ML-r2SCAN+rVV10 predicts that AgBe2GaSe4 (space group Pc) has a mean κ_lat at 300 K with no phonon–isotope scattering (r2SCAN phonon BTE) of 4.0 W/(m·K).

ML-r2SCAN gives GaSrB3O7 (space group P-1) (at 300 K) a lattice contribution to thermal conductivity in the isotopically pure limit of 4.6 W/(m·K).

ML-r2SCAN+rVV10 gives PdPb2Br6 (space group P2_1/c) (at 300 K) a lattice contribution to thermal conductivity in the isotopically pure limit of 0.43 W/(m·K).

ML-r2SCAN gives YI3O9 (space group P2_1/c) (at 300 K) a lattice contribution to thermal conductivity in the isotopically pure limit of 1.30 W/(m·K).

ML-r2SCAN+rVV10 gives Cs2MoS4 (space group Pnma) (at 300 K) a lattice contribution to thermal conductivity in the isotopically pure limit of 0.45 W/(m·K).

ML-r2SCAN predicts that HgLi2GeO4 (space group P-3) (at 300 K) has a lattice contribution to thermal conductivity in the isotopically pure limit of 3.3 W/(m·K).

ML-r2SCAN+rVV10 predicts that HoCuS2 (space group Pnma) (at 300 K) has a lattice contribution to thermal conductivity in the isotopically pure limit of 2.04 W/(m·K).

ML-r2SCAN gives Zn3As2 (space group C2/m) (temperature: 300) a mean κ_lat at 300 K with no phonon–isotope scattering (r2SCAN phonon BTE) of 1.03 W/(m·K).